Machine-learning estimates for possibly hypothetical materials (not simulated directly)

With ML-r2SCAN+rVV10, we obtain for Fm-3m Ag(111) on P4/nmm CaHBr(001) (remark: this method failed a lab check) a work of separation of 0.35 J/m^2. Calculations on a Cu(111) (Fm3̄m)/In₂O₃(100) (Ia3̄) junction, fit 2 with ML-r2SCAN+rVV10 (remark: this method failed a lab check) yield a work of separation of 1.66 J/m^2.